These calculated values have been blurred a little, so none is exact.

At the approximate r²SCAN+rVV10 with HSE06 band edges level, the conduction band lineup (PbTiO3 measured from GaP) for PbTiO3 (100) (P4mm) on GaP (110) (F-43m) is about 0.0 eV.
Based on approximate hybrid DFT (HSE06), the energy at the Al site in bulk AlAs relative to the main interface site for Mg in place of Al or Ga at the interface of AlAs on GaAs(001) (1.56×10¹⁴ per cm²) is estimated at 0.11 eV.
Approximate hybrid DFT (HSE06) pairing energy for EF at midgap (positive means attraction) for an Al vacancy paired with O replacing As in AlAs (remark: v_Al can rearrange into a lower defect): 2.91 eV.
Based on approximate r²SCAN with HSE06 band edges, the hole barrier height for RhSi/CdTe (110) (remark: this method failed a lab check: a barrier's change between two contacts on one III–V crystal; this method failed a lab check: a barrier's change between two nitrides or other such compounds on Si or Ge) is estimated at about 1.18 eV.
The value we adopt for the approximate DFT (r2SCAN) dopant energy at the interface relative to that in bulk Al0.25Ga0.75As of substitutional P on the As site at the Al0.25Ga0.75As/GaAs(001) interface (0.78×10¹⁴ cm⁻²) is 0.0 eV.
Going by approximate DFT (r2SCAN), the migration energy (Em) for three-dimensional transport for diffusion of the Cu_Nb-V_Nb complex in Nb should be 1.16 eV.
As for He hopping between interstitial positions in AlN (q=0), the migration energy (Em) parallel to [0 0 1] with approximate hybrid DFT (HSE06) comes out at 1.76 eV.
The short answer is that the approximate hybrid DFT (HSE06) dopant energy at the interface relative to that in bulk GaAs for substitutional C on the As site at the AlAs/GaAs(001) interface (1.56×10¹⁴ cm⁻²) is -0.5 eV.
The approximate r²SCAN+rVV10 with HSE06 band edges valence band lineup (GaSe measured from BiBrTe) for monolayer BiBrTe stacked on monolayer GaSe (remark: this method failed a lab check: barrier for holes) is about 0.1 eV.
Q: What is the approximate hybrid DFT (HSE06) pairing energy for neutral defects (positive means attraction) for an O vacancy paired with a Ga antisite on the Zn site in InGaZnO4 (P2/m, No. 10, modeled as an ordered alloy)? A: about -0.48 eV.
For La hopping between interstitial positions in InGaAs2 (P-4m2, No. 115, ordered zinc-blende, q=+3), we find the approximate DFT (r2SCAN) migration barrier ΔEm in all three dimensions (upper limit) to be 1.3 eV.
What does approximate hybrid DFT (HSE06) give for the metastable ε(+/2+) − Ev of the O self-interstitial paired with Zr replacing Hf in monoclinic HfO2? about 0.56 eV.
